Machine-learning estimates, not calculations

Q: What does surrogate HSE give for interstitial O next to interstitial O in α-quartz GeO2 (P3121) (remark: shallow levels aren't counted)?
A: The transition level above valence band (+1/0) is 1.47 eV.

Q: What does ML-HSE give for Ag on Ga's site next to P on N's site in wurtzite GaN (P63mc) (remark: shallow levels aren't counted)?
A: The transition level above valence band (+2/0) is 0.61 eV.

Task: estimate the surrogate HSE result for substitutional germanium on the yttrium site next to substitutional magnesium on the yttrium site (Ge_Y–Mg_Y) in cubic O3Y2 (remark: shallow levels aren't counted).
Answer: transition level above valence band (+1/0) 0.97 eV

Task: estimate the surrogate HSE result for Hf on Zr's site next to interstitial K in monoclinic ZrO2 (P21/c) (remark: shallow levels aren't counted).
Answer: transition level above valence band (+1/-1) 5.09 eV

Task: estimate the ML-predicted HSE result for substitutional hafnium on the aluminum site next to substitutional rhenium on the aluminum site (Hf_Al–Re_Al) in wurtzite AlN (P63mc) (remark: shallow levels aren't counted).
Answer: transition level above valence band (-1/-2) 5.51 eV

Q: What does surrogate HSE give for substitutional phosphorus on the oxygen site next to substitutional tin on the scandium site (P_O–Sn_Sc) in cubic O3Sc2 (remark: shallow levels aren't counted)?
A: The transition level above valence band (+6/+4) is 1.75 eV.

Q: What does surrogate HSE give for substitutional lithium on the hafnium site next to an oxygen-site vacancy (Li_Hf–V_O) in baddeleyite-type HfO2 (remark: shallow levels aren't counted)?
A: The transition level above valence band (-1/-2) is 4.77 eV.

Q: What does ML-predicted HSE give for K on Zn's site next to Na on Zn's site in wurtzite ZnO (remark: shallow levels aren't counted)?
A: The transition level above valence band (0/-2) is 0.79 eV.

Task: estimate the estimated HSE result for substitutional silicon on the tungsten site next to substitutional tantalum on the tungsten site (Si_W–Ta_W) in 2H-Se2W (P63/mmc) (remark: shallow levels aren't counted).
Answer: transition level above valence band (-1/-2) 0.88 eV

Q: What does ML-predicted HSE give for substitutional boron on the silicon site next to substitutional lanthanum on the zirconium site (B_Si–La_Zr) in zircon-type O4SiZr (remark: shallow levels aren't counted)?
A: The transition level above valence band (+1/0) is 0.15 eV.

Task: estimate the ML-estimated HSE result for substitutional iodine on the carbon site next to substitutional magnesium on the silicon site (I_C–Mg_Si) in 4H-CSi (remark: shallow levels aren't counted).
Answer: transition level above valence band (+2/+1) 0.21 eV

Task: estimate the ML-estimated HSE result for an interstitial chlorine atom next to a native germanium interstitial (Cl_i–Ge_i) in diamond-cubic Ge (Fd-3m) (remark: shallow levels aren't counted).
Answer: transition level above valence band (+1/0) 0.72 eV

Task: estimate the ML-estimated HSE result for Ca on Ga's site next to Ti on Ga's site in InGaZnO4 (P2/m) (an ordered alloy) (remark: shallow levels aren't counted).
Answer: transition level above valence band (+1/0) 0.23 eV

Q: What does surrogate HSE give for substitutional oxygen on the antimony site next to a native gallium interstitial (O_Sb–Ga_i) in zinc blende GaSb (remark: shallow levels aren't counted)?
A: The transition level above valence band (+2/0) is 0.36 eV.

Task: estimate the surrogate HSE result for substitutional scandium on the aluminum site next to an aluminum-site vacancy (Sc_Al–V_Al) in α-Al2O3 (R-3c) (remark: shallow levels aren't counted).
Answer: transition level above valence band (-1/-2) 1.81 eV

Task: estimate the ML-estimated HSE result for substitutional tin on the indium site next to an interstitial cobalt atom (Sn_In–Co_i) in bixbyite In2O3 (Ia-3) (remark: shallow levels aren't counted).
Answer: transition level above valence band (+3/+2) 1.54 eV

Task: estimate the surrogate HSE result for substitutional sodium on the beryllium site next to substitutional silicon on the beryllium site (Na_Be–Si_Be) in wurtzite BeO (remark: shallow levels aren't counted).
Answer: transition level above valence band (-1/-3) 8.85 eV

Q: What does ML-HSE give for substitutional silicon next to a native carbon interstitial (Si_C–C_i) in diamond (C) (remark: shallow levels aren't counted)?
A: The transition level above valence band (+1/0) is 1.18 eV.

Task: estimate the estimated HSE result for Ca on Si's site next to interstitial O in β-Si3N4 (P63/m) (remark: shallow levels aren't counted).
Answer: transition level above valence band (-1/-2) 2 eV

Q: What does estimated HSE give for substitutional tin on the lanthanum site next to an interstitial sodium atom (Sn_La–Na_i) in A-La2O3 (remark: shallow levels aren't counted)?
A: The transition level above valence band (0/-2) is 4.64 eV.

Task: estimate the ML-estimated HSE result for substitutional potassium on the gallium site next to substitutional titanium on the gallium site (K_Ga–Ti_Ga) in monoclinic Ga2O3 (remark: shallow levels aren't counted).
Answer: transition level above valence band (0/-1) 1.21 eV

Q: What does estimated HSE give for substitutional boron on the zirconium site next to substitutional zinc on the hafnium site (B_Zr–Zn_Hf) in HfZrO4 (hafnium zirconium oxide) (Pc) (alloy in an ordered configuration) (remark: shallow levels aren't counted)?
A: The transition level above valence band (+2/+1) is 0.36 eV.

Task: estimate the ML-HSE result for Mg on Hf's site next to interstitial Ni in HfSiO4 (I41/amd) (remark: shallow levels aren't counted).
Answer: transition level above valence band (0/-1) 3.51 eV

Q: What does estimated HSE give for substitutional fluorine on the phosphorus site next to substitutional gallium on the phosphorus site (F_P–Ga_P) in zinc blende InP (F-43m) (remark: shallow levels aren't counted)?
A: The transition level above valence band (+2/+1) is 0.33 eV.